Surrogate-model predictions

Compound  Symmetry  Case  Functional  Result
GeO2  P42/mnm  Ga migration by the vacancy mechanism, rutile, on Ge's site, paired with a vacancy of Ge, charge -5  ML-HSE06  activation energy for migration 2.53 eV
rutile TiO2  -  +4 state of interstitial Mn atoms  surrogate r2SCAN  kinetic barrier to long-range diffusion 1.32 eV